According to ML-r2SCAN+rVV10, NaTlPbI6 (P-31c) has an effective mass of electrons in the (001) plane of 0.77 m_e.
At the ML-DFT (r2SCAN) level, In₁₂Ir₂MgPt₆Sc₃ (Pm, No. 6) shows a ⟨ε2^inter⟩ (800–2500 nm) of 33.7.